| crystal | space group | theory | result |
|---|---|---|---|
| orthorhombic Cu₂Y₂Si₃ | Cmcm, #63 | ML-DFT-r2SCAN | ħω_p 2.64 eV |
| amorphous Sn20Si14Se66 | - | an ML model of a learned potential | density 4.24 g/cm^3 |